Estimates for ideal, clean interfaces

With surrogate r2SCAN+rVV10, we obtain for Cmc21 K2Se3(100) on F-43m SiC(110) a work of separation of 1.02 J/m². With surrogate r2SCAN+rVV10, we obtain for Pnma Ni2Ge(100) on Fd-3m C(110) (remark: this method failed a lab check: work of separation) a work of separation of 3.3 J/m². With surrogate r2SCAN+rVV10, we obtain for Tl(0001) on SnO2(110) (rutile structure) (remark: this method failed a lab check: a work of adhesion's change between two substrates) a work of separation of 1.07 J/m². Calculations on InP(110) covered by SrMg2Sb2(0001) with surrogate r2SCAN+rVV10 yield a work of separation of 0.81 J/m². Calculations on ZrSiS(001) covered by BaPd(010) with surrogate r2SCAN+rVV10 yield a work of separation of 0.96 J/m². Calculations on LiOH(001) covered by hexagonal Co(0001) with surrogate r2SCAN+rVV10 (remark: this method failed a lab check: work of separation) yield a work of separation of 0.28 J/m². With surrogate r2SCAN+rVV10, we obtain for orthorhombic BiVO4(010) covered by Ni2Si(100) (remark: this method failed a lab check: work of separation) a work of separation of 1.42 J/m². Calculations on Nb5N6(0001) covered by Cu(100) with surrogate r2SCAN+rVV10 yield a work of separation of 2.23 J/m². With surrogate r2SCAN+rVV10, we obtain for Ba3As2O8(0001) covered by LaOBr(001) a work of separation of 0.23 J/m². With surrogate r2SCAN+rVV10, we obtain for Be(0001) covered by Mo(110) a work of separation of 4.42 J/m². Calculations on F-43m GaAs(100) on R3m MoS2(0001) with surrogate r2SCAN+rVV10 yield a work of separation of 0.32 J/m². With surrogate r2SCAN+rVV10, we obtain for K(110) covered by LaCuO3(11-20) a work of separation of 1.76 J/m². Calculations on P63/mmc TaS2(0001) on P6/mmm FeSn(10-10) with surrogate r2SCAN+rVV10 yield a work of separation of 1.09 J/m². Calculations on SiC2N4(111) covered by cubic HfO2(111) with surrogate r2SCAN+rVV10 yield a work of separation of 1.29 J/m². Calculations on Pm-3m NdHg(110) on P63/m Nb3Te4(10-10) with surrogate r2SCAN+rVV10 yield a work of separation of 1.54 J/m². Calculations on Y2C(0001) covered by Ti2N(111) with surrogate r2SCAN+rVV10 yield a work of separation of 2.47 J/m². Calculations on Sr2TiO4(001) covered by ZnSnP2(100) with surrogate r2SCAN+rVV10 yield a work of separation of 0.32 J/m². Calculations on Pnma SrY2O4(001) on R3m BaTiO3(11-20) with surrogate r2SCAN+rVV10 yield a work of separation of 1.55 J/m². Calculations on KMgF3(110) (cubic perovskite structure) with an Al(001) overlayer with surrogate r2SCAN+rVV10 (remark: this method failed a lab check: a work of adhesion's change between two substrates) yield a work of separation of 0.58 J/m². With surrogate r2SCAN+rVV10, we obtain for Ir2Si(001) covered by NiGe(011) a work of separation of 2.89 J/m². With surrogate r2SCAN+rVV10, we obtain for P4/mmm FePt(001) on F-43m InSb(110) (remark: this method failed a lab check: work of separation) a work of separation of 2.6 J/m². Calculations on V5Si3(101) covered by Ir(111) with surrogate r2SCAN+rVV10 yield a work of separation of 5.54 J/m². Calculations on Pt(100) covered by SrPd2(111) with surrogate r2SCAN+rVV10 yield a work of separation of 3.1 J/m². With surrogate r2SCAN+rVV10, we obtain for PdTe(10-10) covered by NiTe2(0001) a work of separation of 0.48 J/m².